Properties predicted by machine learning for materials that may not exist (not first-principles results)

ML-DFT (r2SCAN) run on Cr₂ZnSiSe₃S (P1, triclinic), temperature: 300 finished: directionally averaged lattice thermal conductivity κl at room temperature for a monoisotopic composition (Peierls–Boltzmann equation, r2SCAN) = 5 W/m-K
ML-DFT (r2SCAN) run on BaAg(SnO₃)₂ (C2/c, monoclinic), at T = 300 K finished: lattice thermal conductivity κ_pure of isotopically pure material = 2.6 W/m-K
ML-r²SCAN+rVV10 run on mercury(II) metavanadate (I4̄, tetragonal) finished: directionally averaged lattice thermal conductivity κl at room temperature for a monoisotopic composition (Peierls–Boltzmann equation, r2SCAN) = 1.6 W/m-K
ML-r²SCAN+U+rVV10 run on nickel tetrachloroaluminate (C2/c, monoclinic), at T = 300 K finished: lattice thermal conductivity κ_pure of isotopically pure material = 1.0 W/m-K